Estimates, from a fitted model

LiMg4W2N7, ML-estimated highest Γ-point phonon frequency: 792 cm⁻¹ (RT)
BiInS's ML-estimated work function is 4.63 electronvolts.
We take the ML-estimated C11 of Ti1.4Ni0.6 to be 211 GPa.
Reminder to self: ML-estimated band gap of Ag3CsEr2S5 = 1.62 eV.